formula  symmetry  functional  result
CaMo2As4O12  C2  ML-r2SCAN+U and HSE06  strongest infrared line 643 cm-1
Ni3Tc  Immm  ML-DFT (r2SCAN)  reflectance (450 nm) 69 %